Machine-learning estimates, not calculations

| Formula | Theory | Work of separation [J/m²] |
|---|---|---|
| ThGe(100) [Fm3̄m] with a Ti₃AlC(111) [Pm3̄m] overlayer | ML-predicted r²SCAN+rVV10 | 2.8 |
| HfB₂(112̄0) [P6/mmm] with a TiSi₂(010) [Cmcm] overlayer | ML-predicted r²SCAN+rVV10 | 4 |